Crystal  Symmetry  Functional  Free-carrier plasma frequency [eV]
In₃SbS₂  Pmn2₁  ML-r2SCAN+rVV10  4.38
Fe₄Si₃GeP₂₄  P4mm  ML-DFT-r2SCAN  1.20
Sr₂Au₂Al₃  C2/m  ML-DFT-r2SCAN  4.15
Ba₂MgAg₄In₃  P4̄m2  ML-DFT-r2SCAN  4.10
Nb3Al2Cu9P6Au5  P1  ML-DFT-r2SCAN  2.71
Sr₂PtGeC  P4/mmm  ML-DFT-r2SCAN  4.39
Ba₃NiCu  C2/m  ML-DFT-r2SCAN  1.92
Mg6Ga12Mo2Ru15  Cm  ML-DFT-r2SCAN  2.33
CeMgSn2  P2  ML-DFT-r2SCAN  1.77
PtZn₈Ga₂  C2/m  ML-DFT-r2SCAN  6.20
TiRhCu  C2/c  ML-DFT-r2SCAN  3.29
Mg₄Si₁₅Sn  P4/mmm  ML-DFT-r2SCAN  3.40